These calculated values have been blurred a little, so none is exact.

For a vacant Si site in sinoite (Si2N2O) (remark: the host may rearrange around v_Si(-2); v_Si can rearrange into a lower defect), approximate HSE06 gives the transition level (0/-2) below E_c as about 3.83 eV.
As for the N-Ge pair (N_O–Ge_Ga) in β-Ga2O3 (remark: Ge_Ga–N_O(+5) is lower with its parts further apart; Ge_Ga–N_O(+5) may not be converged; the host may rearrange around Ge_Ga–N_O(+3)), the transition level (+5/+3) below E_c with approximate HSE06 comes out at about 3.92 eV.
Going by approximate r2SCAN with HSE06 band edges, the electron barrier height for CuAl2 deposited on 6H-SiC (000-1) (remark: this method failed its lab check) should be 2.03 eV.
The approximate HSE06 data give the E(impurity at interface) − E(impurity in bulk Si) for H as an interstitial at the interface of Si0.5Ge0.5 on Si(111) (1.95×10¹⁴ per cm²) (remark: the alloy is an ordered stand-in) as -0.02 eV.
The predicted conduction band lineup (GaP measured from Si) for GaP (110) (F-43m)/Si (110) (Fd-3m), using approximate r2SCAN+rVV10 with HSE06 band edges, is 1.3 eV.
